- Ba2CaTi3N6 (R-3), Ti vacancy: ML-r2SCAN with HSE06 band edges (remark: further charges may be stable) (+/0) donor level above the valence band 1.22 eV
- KLuS₂ (R-3m), Lu_K: ML-hybrid DFT (HSE06) (remark: further charges may be stable) (+/0) donor level above the valence band 3.23 eV
- HfFeRuSn (F-43m), Br on Sn's site: ML-r2SCAN with HSE06 band edges (remark: further charges may be stable) (+/0) donor level above the valence band 0.81 eV
- AgZnInSe₃ (Cm), Sn_In: ML-r2SCAN+rVV10 with HSE06 band edges (remark: further charges may be stable) (+/0) donor level above the valence band 0.90 eV
- Na₂P₂S₆ (P2₁/m), Cl_S: ML-r2SCAN with HSE06 band edges (remark: further charges may be stable) (+/0) donor level above the valence band 1.49 eV
- BaC₂O₂N₂ (R-3c), V_O: ML-hybrid DFT (HSE06) (remark: further charges may be stable) (+/0) donor level above the valence band 2.09 eV
- InTeAsSe₂ (Cm), F_Se: ML-hybrid DFT (HSE06) (remark: further charges may be stable) (+/0) donor level above the valence band 0.79 eV
- CaCuSF (P4/nmm), Fe_Cu: ML-r2SCAN with HSE06 band edges (remark: further charges may be stable) (+/0) donor level above the valence band 1.57 eV